monoclinic TiSn6F16 in C2/c, no. 15 / ML-HSE06 hybrid DFT / birefringence δ: 0.042
rhombohedral Bi2CoSnO6 in R3, no. 146 / ML-HSE06 hybrid DFT / birefringence δ: 0.081
monoclinic NaVP2S7 in C2, no. 5 / ML-HSE06 hybrid DFT / birefringence δ: 0.397
orthorhombic Pb5Bi2S8 in Cmcm, no. 63 / ML-r2SCAN and r2SCAN+rVV10 / birefringence δ: 0.137